ML estimates for possibly hypothetical materials (not first-principles results):

- Mg2TaMn3Nb2O14 [Fdd2]: ML-r2SCAN meta-GGA hole mass 5.3 m_e